Provenance: each value below was estimated by a machine-learned model emulating the named method, and none was calculated or measured. Some random noise has been added.

The ML-HSE06 number for the stepwise interstitial binding energy of the vacancy-dopant cluster Ga2V in silicon after capturing one Au atom in an interstitial position (remark: all defects neutral) is about 4.5 eV.
The binding energy (separated minus paired, all defects neutral) for Cr at a site normally held by Si and one C atom in an interstitial position in adjacent positions in the Si lattice, according to ML-HSE06, is 2.4 eV.
The value we adopt for the ML-r2SCAN impurity-modified work of separation of the Tl(0001)/SiO2(001) (α-cristobalite structure) interface with N at a dose of 2.5e14 cm^-2 (remark: not checked against measurements) is about 1.7 J/m².
For the incremental binding energy (separate cluster and interstitial minus the combined complex, all neutral) for the complex formed when Ni at an interstitial site joins a single Bi2V defect in silicon, the ML-HSE06 value is about 2.0 eV.
The ML-r2SCAN number for the segregation energy (negative when the best interface site is more stable than a site inside the semiconductor) of interstitial Mo located at the Si(110)/Hf5Ge3 boundary (remark: an idealized interface) is about -3.18 eV.
In the case of C at a site normally held by Ge at the interface between CoSi2 and Ge(111) (remark: an idealized interface), the interfacial segregation energy (energy at the preferred interface site, taking the semiconductor interior as zero) from ML-r2SCAN is 0.9 eV.
Checked the ML-HSE06 neutral-pair binding energy for an extra F atom between lattice sites adjacent to substitutional Re on the Ge site in SiGe and got about 1.1 eV.
The table lists the ML-r2SCAN interface segregation energy (lowest-energy interface site minus semiconductor bulk site) for the S_Si substitutional defect at the junction of TiPt8 and Si(110) (remark: an idealized interface) as about -1.9 eV.
The value we adopt for the ML-HSE06 pair binding energy (energy of the isolated neutral defects minus that of the neutral pair) of Se occupying one Ge site directly beside substitutional Te on the Ge site in Ge (Fd-3m) is about 1.7 eV.
